{"formula": "CuAu(101) on KTaO3(110) (cubic perovskite structure)", "xc": "ML-r²SCAN+rVV10 with HSE06 band edges", "electron Schottky barrier [eV]": -0.17}
{"formula": "Ir(001) on LaAlO3(11−20) (rhombohedral perovskite structure)", "xc": "ML-r²SCAN+rVV10 with HSE06 band edges", "electron Schottky barrier [eV]": 2.15}
{"formula": "Tl (0001)/LiCl (110) interface", "xc": "ML-r²SCAN+rVV10 with HSE06 band edges", "electron Schottky barrier [eV]": 3.47}
{"formula": "Al (001)/LaAlO₃ (112̄0) interface", "xc": "ML-r²SCAN+rVV10 with HSE06 band edges", "electron Schottky barrier [eV]": 1.05}
{"formula": "Sb (0001)/CaMoO₄ (112) interface", "xc": "ML-r²SCAN+rVV10 with HSE06 band edges", "electron Schottky barrier [eV]": 0.79}
{"formula": "Ag (111)/Li₃PO₄ (010) interface", "xc": "ML-r²SCAN+rVV10 with HSE06 band edges", "electron Schottky barrier [eV]": 4.54}
{"formula": "Cd (0001)/MoO₃ (100) interface", "xc": "ML-r²SCAN+rVV10 with HSE06 band edges", "electron Schottky barrier [eV]": 0.44}
{"formula": "RuAl (110)/CeO₂ (111) interface", "xc": "ML-r²SCAN+rVV10 with HSE06 band edges", "electron Schottky barrier [eV]": 0.76}
{"formula": "Ga (010)/La₂O₃ (0001) interface", "xc": "ML-r²SCAN+rVV10 with HSE06 band edges", "electron Schottky barrier [eV]": 1.99}
{"formula": "Ni (111)/LaInO₃ (010) interface", "xc": "ML-r²SCAN+rVV10 with HSE06 band edges", "electron Schottky barrier [eV]": 1.99}
{"formula": "Ce (001)/Si-terminated La₂SiO₅ (010) interface", "xc": "ML-r²SCAN+rVV10 with HSE06 band edges", "electron Schottky barrier [eV]": 1.25}
{"formula": "Sn(100) on Y2O3(110) (bixbyite structure)", "xc": "ML-r²SCAN+rVV10 with HSE06 band edges", "electron Schottky barrier [eV]": 2.09}